Machine-learning estimates, not calculations

ML-predicted HSE gives the cadmium-sulfur pair (Cd(Zr)–S(O)) in monoclinic ZrO2 a binding energy (positive if they attract) (Cd_Zr(-2) + S_O(0) → Cd_Zr–S_O(-2)) of 0.75 eV.
ML-HSE predicts that the bismuth-copper pair (Bi(C)–Cu(i)) in 4H-SiC [P63mc] has a binding energy (positive if they attract) (Bi_C(-1) + Cu_i(-1) → Bi_C–Cu_i(-2)) of 0.14 eV.